ML-r2SCAN+rVV10 predicts that rhombohedral InF<sub>3</sub>(10-14)/rhombohedral YOF(01-12) (remark: this method failed a lab check) has an ideal work of separation (W<sub>sep</sub>) of 1.6 J/m^2.

ML-r2SCAN+rVV10 gives bct In(101)/rhombohedral InF<sub>3</sub>(11-20), lattice match 3 (remark: this method failed a lab check) an ideal work of separation (W<sub>sep</sub>) of 0.7 J/m^2.

ML-r2SCAN+rVV10 predicts that monoclinic Cu<sub>2</sub>GeSe<sub>3</sub>(010)/cubic GaN(110) (remark: this method failed a lab check) has an ideal work of separation (W<sub>sep</sub>) of 1.4 J/m^2.

ML-r2SCAN+rVV10 predicts that hexagonal Sc<sub>5</sub>Si<sub>3</sub>(0001)/hexagonal Pd<sub>2</sub>Ge(11-21) (remark: this method failed a lab check) has an ideal work of separation (W<sub>sep</sub>) of 3.0 J/m^2.

ML-r2SCAN+rVV10 predicts that orthorhombic Si<sub>2</sub>N<sub>2</sub>O(110)/fcc Cu(100), lattice match 2 (remark: this method failed a lab check) has an ideal work of separation (W<sub>sep</sub>) of 1.8 J/m^2.

ML-r2SCAN+rVV10 gives orthorhombic Si<sub>2</sub>N<sub>2</sub>O(110)/413 MAX phase AlTi<sub>4</sub>N<sub>3</sub>(0001) (remark: this method failed a lab check) an ideal work of separation (W<sub>sep</sub>) of 3.4 J/m^2.

ML-r2SCAN+rVV10 gives monoclinic TaS<sub>3</sub>(10-2)/cubic TiC(100) (remark: this method failed a lab check) an ideal work of separation (W<sub>sep</sub>) of 0.5 J/m^2.

ML-r2SCAN+rVV10 gives face-centered cubic Al(111)/tetragonal Pr<sub>2</sub>O<sub>2</sub>Te(102) (remark: this method failed a lab check) an ideal work of separation (W<sub>sep</sub>) of 0.8 J/m^2.

ML-r2SCAN+rVV10 gives tetragonal KAlF<sub>4</sub>(001)/half-Heusler YNiSb(110) (remark: this method failed a lab check) an ideal work of separation (W<sub>sep</sub>) of 0.3 J/m^2.

ML-r2SCAN+rVV10 gives Fm-3m K2Te(111) on Fm-3m CoSi2(110) (remark: this method failed a lab check) an ideal work of separation (W<sub>sep</sub>) of 0.4 J/m^2.

ML-r2SCAN+rVV10 predicts that bct In(101)/hexagonal MoS<sub>2</sub>(0001), lattice match 2 (remark: this method failed a lab check) has an ideal work of separation (W<sub>sep</sub>) of 0.4 J/m^2.

ML-r2SCAN+rVV10 predicts that P6/mmm HfB2(10-11) on I-4 ZnGa2Te4(001), fit 3 (remark: this method failed a lab check) has an ideal work of separation (W<sub>sep</sub>) of 1.5 J/m^2.

ML-r2SCAN+rVV10 gives P42/mnm SnO2(100) on P212121 GeF2(100) (remark: this method failed a lab check) an ideal work of separation (W<sub>sep</sub>) of 0.8 J/m^2.

ML-r2SCAN+rVV10 predicts that pyrite-type PdAs<sub>2</sub>(100)/cubic GaSb(100) (remark: this method failed a lab check) has an ideal work of separation (W<sub>sep</sub>) of 1.3 J/m^2.

ML-r2SCAN+rVV10 predicts that monoclinic MnPS<sub>3</sub>(001)/ε-GaSe(0001) (remark: this method failed a lab check) has an ideal work of separation (W<sub>sep</sub>) of 0.2 J/m^2.

ML-r2SCAN+rVV10 predicts that cubic Nb<sub>3</sub>Pt(110)/cubic spinel ZnAl<sub>2</sub>S<sub>4</sub>(110) (remark: this method failed a lab check) has an ideal work of separation (W<sub>sep</sub>) of 2.5 J/m^2.

ML-r2SCAN+rVV10 gives hexagonal Mg(0001)/cubic ZnGa<sub>2</sub>O<sub>4</sub>(111), lattice match 2 (remark: this method failed a lab check) an ideal work of separation (W<sub>sep</sub>) of 2.6 J/m^2.

ML-r2SCAN+rVV10 gives Fm-3m PbF2(111) on I-43d Th3P4(110) (remark: this method failed a lab check) an ideal work of separation (W<sub>sep</sub>) of 1.5 J/m^2.

ML-r2SCAN+rVV10 gives cubic TiW(111) [bcc (111)]/tetragonal BaAu<sub>2</sub>O<sub>4</sub>(100) (remark: this method failed a lab check) an ideal work of separation (W<sub>sep</sub>) of 6.6 J/m^2.

ML-r2SCAN+rVV10 predicts that hexagonal SrCuAs(0001)/rhombohedral ZnSnF<sub>6</sub>(01-12) (remark: this method failed a lab check) has an ideal work of separation (W<sub>sep</sub>) of 2.0 J/m^2.

ML-r2SCAN+rVV10 predicts that hexagonal TaB<sub>2</sub>(0001)/hexagonal WC(10-11) (remark: this method failed a lab check) has an ideal work of separation (W<sub>sep</sub>) of 5.5 J/m^2.

ML-r2SCAN+rVV10 gives monoclinic LuNbO<sub>4</sub>(010)/cubic Si(110), lattice match 3 (remark: this method failed a lab check) an ideal work of separation (W<sub>sep</sub>) of 1.1 J/m^2.

ML-r2SCAN+rVV10 predicts that fcc Cu(111)/cubic CdS(111)A (remark: this method failed a lab check) has an ideal work of separation (W<sub>sep</sub>) of 1.3 J/m^2.

ML-r2SCAN+rVV10 gives tetragonal Zr<sub>2</sub>Si(101)/CsCl-type TbMg(110), lattice match 2 (remark: this method failed a lab check) an ideal work of separation (W<sub>sep</sub>) of 2.5 J/m^2.